Machine-learning estimates, not calculations

Pm-3m Ni3Si(100) on Pm-3m CsPbF3(100)
functional: ML-predicted r2SCAN+rVV10
remark: this method failed a lab check: work of separation
work of interfacial separation: 0.87 J/m^2